Estimates, from a fitted model

# ML-estimated heat conductivity [W/(m K)]; ML-estimated volume per atom [Å^3]
In2S5 = 1.37, 23
Mg2Ge0.56Si0.44 (No. 225) = 3.93, 22
Ga5Ag3Te3S6 = 0.73, 24
Zn0.7Mg0.3Se = 4.23, 24
MnAsS3 = 2.80, 21
Ca4Al3Br2N5 = 3.91, 16.5
Na3EuMg2P3 = 2.34, 23
RbMg(SbO2)3 = 1.47, 17.8
Sn0.17Ge0.83O2 = 21.7, 10.0
CeAsSe2O (No. 129) = 0.88, 22
Na7ClO7 = 2.37, 13.4
Mg0.65Zn0.35O = 6.9, 9.6
InAsO4 = 10.6, 12.8
Si0.059Ge0.926Sn0.0142Zr0.0008 = 9.5, 23
RbY(WO4)2 = 2.81, 13.5
Ba3Ir2O7 = 2.26, 15.3
Mn3Sn2Te6 = 1.17, 29
Ba2CdI6 = 0.422, 40
CaH4WO6 = 1.68, 10.7
CsP4F13 = 1.22, 17.6
AlTe = 7.9, 29
SnS0.68Se0.32 (No. 62) = 1.13, 25
Ba0.19Sr0.81SnO3 = 3.22, 13.3
Ce2V2Sb2S4O7 = 1.85, 17.3
TlP3PbO6 = 1.48, 15.8
NaC2Pb2O6F = 0.90, 13.3
CsBiTe2 = 0.57, 40
Ga0.0278In0.8992Te = 0.81, 31
Mn2Tl3Ga7Se14 = 0.76, 27
Rb0.15K0.85B5.67 (No. 221) = 40.5, 11.0
Cu3NbS3.96Se0.04 = 3.89, 20
Pr2Br5 = 0.55, 31